Surrogate-model predictions

Within ML-predicted HSE, arsenic-site tellurium paired with a cobalt interstitial (Te<sub>As</sub>–Co<sub>i</sub>) in cubic GaAs is found to have an E<sub>b</sub> (positive = bound) for Fermi level at the conduction band minimum of -0.22 eV.

Within surrogate HSE, Y on La's site next to a vacancy of La in rhombohedral LaAlO3 (R-3c) is found to have an E<sub>b</sub> (positive = bound) for Y<sub>La</sub><sup>0</sup> + V<sub>La</sub><sup>-2</sup> -> (Y<sub>La</sub>-V<sub>La</sub>)<sup>-2</sup> of 0.06 eV.

Within ML-estimated HSE, C on Sr's site next to Fe on Ti's site in tetragonal SrTiO3 (I4/mcm) is found to have an E<sub>b</sub> (positive = bound) for C<sub>Sr</sub><sup>-2</sup> + Fe<sub>Ti</sub><sup>-2</sup> -> (C<sub>Sr</sub>-Fe<sub>Ti</sub>)<sup>-4</sup> of 0.29 eV.

Within surrogate HSE, a substitutional boron dopant paired with a substitutional iodine dopant (B<sub>Ge</sub>–I<sub>Ge</sub>) in diamond-cubic Ge (Fd-3m, no. 227) is found to have an E<sub>b</sub> (positive = bound) for neutral defects of 1.24 eV.

Within ML-predicted HSE, tin-site antimony paired with a fluorine interstitial (Sb<sub>Sn</sub>–F<sub>i</sub>) in rutile SnO<sub>2</sub> is found to have an E<sub>b</sub> (positive = bound) for Sb<sub>Sn</sub><sup>+1</sup> + F<sub>i</sub><sup>-1</sup> -> (Sb<sub>Sn</sub>-F<sub>i</sub>)<sup>0</sup> of 0.5 eV.

Within surrogate HSE, gallium-site lanthanum paired with an oxygen monovacancy (La<sub>Ga</sub>–V<sub>O</sub>) in InGaZnO<sub>4</sub> (P2/m, no. 10) (an ordered alloy) is found to have an E<sub>b</sub> (positive = bound) for Fermi level in the middle of the gap of 0.64 eV.

Hafnium-site lutetium paired with hafnium-site yttrium (Lu<sub>Hf</sub>–Y<sub>Hf</sub>) in o-HfO<sub>2</sub> (Pca2<sub>1</sub>, no. 29) was studied in ML-estimated HSE, where its E<sub>b</sub> (positive = bound) for Lu<sub>Hf</sub><sup>0</sup> + Y<sub>Hf</sub><sup>+1</sup> -> (Lu<sub>Hf</sub>-Y<sub>Hf</sub>)<sup>+1</sup> equals 0.75 eV.

Y on Ga's site next to interstitial K in wurtzite GaN (P63mc) was studied in ML-HSE, where its E<sub>b</sub> (positive = bound) for neutral defects equals 0.11 eV.

Na on Cd's site next to interstitial Be in zinc-blende CdTe (F-43m) was studied in surrogate HSE, where its E<sub>b</sub> (positive = bound) for neutral defects equals 2.36 eV.

Molybdenum-site tin paired with a beryllium interstitial (Sn<sub>Mo</sub>–Be<sub>i</sub>) in 2H-MoS<sub>2</sub> was studied in surrogate HSE, where its E<sub>b</sub> (positive = bound) for Fermi level at the conduction band minimum equals 1.32 eV.

Within ML-HSE, Mg on Zr's site next to Mn on Zr's site in monoclinic ZrO2 (P21/c) is found to have an E<sub>b</sub> (positive = bound) for Mg<sub>Zr</sub><sup>0</sup> + Mn<sub>Zr</sub><sup>0</sup> -> (Mg<sub>Zr</sub>-Mn<sub>Zr</sub>)<sup>0</sup> of 0.61 eV.

Carbon-site molybdenum paired with carbon-site sodium (Mo<sub>C</sub>–Na<sub>C</sub>) in 4H-SiC was studied in surrogate HSE, where its E<sub>b</sub> (positive = bound) for Mo<sub>C</sub><sup>+2</sup> + Na<sub>C</sub><sup>-1</sup> -> (Mo<sub>C</sub>-Na<sub>C</sub>)<sup>+1</sup> equals 2.06 eV.